# ML estimates for known or invented materials (not simulated directly)

| Crystal | Space group | Functional | Valence spin splitting coefficient α [eV Å] |
|---|---|---|---|
| KScBeF6 | P21/m | ML-r²SCAN+SOC | 0.0000 |
| Li10ZrSnH6O12 | P-1 | ML-r²SCAN+SOC | 0.0000 |
| Sr4Te2SeS | P2/m | ML-r²SCAN+SOC | 0.0000 |
| Ti3WN6 | Cmc21 | ML-r²SCAN+SOC | 0.1295 |